Estimates, from a fitted model

For each compound: ML-estimated highest phonon frequency [cm⁻¹]; ML-estimated volume per atom [Å³]
I41/a CuF4Zn is 572 11.30
Zn4OF6 is 633 11.38
CrO7PW is 1254 12.81
FeAs2O4 is 816 14.32
R-3c Mn0.73Fe0.27CO3 is 1464 10.36
P21/c H4O10Se2Sn is 2261 11.75
La2Li0.09Cu0.91O4 is 604 13.77
CuGeK2O4 is 815 15.90